Estimates, from a fitted model

compound | ML-estimated elastic constant C44 [GPa]
Zn2Ge (zinc germanide): 39.9
SeBr6: 6.5
GdSiO3: 58
Mg6Sc8Ge9: 62
Ti2PdSe6: 14.1
Sn0.98Mg0.02O2 (tin magnesium oxide): 100
In1.95Mg0.05O3 (indium magnesium oxide): 65
Mg4P2C3N10: 26.7
La0.2Gd0.8: 20.6
Ti0.6Zr0.4 (P6/mmm): 42.3
Fe2.925Ca0.081Mg0.0552Ba0.0138Al1.9Si3O12: 92
Ru0.15As0.85 (ruthenium arsenide): 68
Y-Au compound Y3.83Au0.17: 24.6
NiF1.9Cl0.1: 43.5
Rb0.92K0.08F (rubidium potassium fluoride): 9.3
Al-Ni compound Al0.77Ni0.23: 64